Estimates, from a fitted model

For each compound: ML-estimated coefficient of linear thermal expansion [10⁻⁶/K]; ML-estimated Young's modulus E [GPa]; ML-estimated thermal conductivity [W/(cm K)]; ML-estimated bulk modulus B [GPa]; ML-estimated Debye temperature θ_D [K]
Mg$_{0.1}$Cd$_{0.9}$ = 30.4 48.3 0.53 48.3 180
Ce2 O2 Se1 = 11.8 123 0.036 93 310
Ti$_{0.08}$Zr$_{0.92}$C$_{0.96}$ = 7.2 398 0.27 221 710
P6Te2O15 = 14.9 45.6 0.028 26.5 310
F7 Rh1 Si1 (space group No. 221) = 17.4 82 0.038 40.4 410
Fe1 Ir2 = 8.1 388 0.34 276 380
Br1 Rb2 = 48.7 7.7 0.030 8.3 100
Sc$_{0.92}$Y$_{0.08}$N = 8.7 377 0.12 214 810
Fe2 Mo5 O14 Sr2 = 8.7 174 0.034 159 450
KCo$_{0.1}$Sn$_{1.9}$O$_{4}$ = 12.3 110 0.032 103 370
F1 Rb2 = 44.7 9.4 0.16 10.9 120
Na$_{0.99}$Fe$_{0.84}$Ni$_{0.16}$O$_{2}$ = 11.2 122 0.054 113 490
Br3 K1 Sr1 = 34.1 22.3 0.009 18.3 160
Ag2 B1 Sb1 = 14.6 66 0.20 81 190
TiTeF6 = 18.6 44.8 0.014 24.5 270
Nb0.765B1.2Sn0.8 = 8.2 252 0.27 166 450
Co1 Ge1 Mg1 O4 = 9.0 201 0.046 166 600
Tb$_{0.99}$Dy$_{0.01}$ = 10.2 56 0.078 38.9 170
NdCrN3 = 9.0 229 0.064 171 500
Si2 Sm1 Zr1 = 10.2 179 0.19 106 420
Mn$_{0.58}$Fe$_{0.42}$ = 14.7 190 0.13 120 430
Al1 As1 S2 Sn2 = 13.8 57 0.020 37.3 250
Fe1 P3 = 7.8 297 0.18 144 660
Co$_{0.05}$Mn$_{0.95}$ (space group No. 225) = 17.1 202 0.052 133 450
Mg3 Nd6 O14 Pb1 = 10.4 171 0.018 136 420
GdBaNiO4 (space group I4/mmm) = 12.0 149 0.056 119 360
Y$_{2.93}$Ca$_{0.07}$GaO$_{6}$ (space group No. 36) = 10.3 176 0.038 152 490
Nb3 O9 Y1 = 7.6 186 0.018 143 500
Ga2 O1 = 16.6 86 0.18 64 330
Be1 Sn1 = 15.7 89 0.51 69 310
Li4 O14 P1 Te4 Y1 = 17.5 64 0.012 46.3 330
Au6Eu5 = 21.4 51 0.14 48.8 150